ML-HSE06 hybrid DFT gives N on Se's site in CuGaTeSe (Cc) (remark: further charges may be stable) a (-1/0) level relative to the valence band maximum of 0.03 eV.
ML-HSE06 hybrid DFT predicts that Cs2Ga2Sb3P3O16 (#2) has a predicted band gap Eg of 5.28 eV.
ML-r²SCAN+rVV10 predicts that C10H12O14La2 (#2) (remark: without LO-TO splitting) has a top zone-centre optical mode of 3563 cm^-1.
ML-r2SCAN meta-GGA predicts that Pt2InSn (#187) has a ħω_p of 6.94 eV.
an ML model of a learned potential predicts that amorphous Te67Sr33 oxynitride with 28% N has a mass per unit volume of 4.62 g/cc.
ML-r2SCAN meta-GGA gives LaGaTe2 (#26) (remark: without LO-TO splitting) a top zone-centre optical mode of 199 cm^-1.
ML-r2SCAN meta-GGA gives YSc4Se6(101) (#63) a WF of 3.53 eV.
ML-r²SCAN with hybrid band edges gives a-Zr0.7Mg0.3O1.7 deposited on WS2 monolayer (remark: a learned potential made the glass; this method failed a lab check) a ΔEc (Zr0.7Mg0.3O1.7 relative to WS2) of 2.06 eV.